Machine-learning estimates, not calculations

[ML-HSE06] fluorite CaF2, C_F-Be_i pair (remark: shallow levels aren't counted): transition level above valence band (+2/+1) = 3.45 eV
[estimated HSE06] bixbyite In2O3, interstitial Ag, q = +2: migration enthalpy = 0.85 eV
[surrogate HSE06] polar orthorhombic HfO2, extra O atom between lattice sites with a single Be atom replacing Hf as its nearest neighbour: binding energy (positive if they attract) (Be_Hf(-2) + O_i(-2) → Be_Hf–O_i(-4)) = 0.05 eV
[estimated HSE06] HfSiO4 (I41/amd), Mo occupying one Hf site in the first coordination shell of As substituting for Si (remark: shallow levels aren't counted): -1/-2 transition level relative to the CBM (downward) = 1.86 eV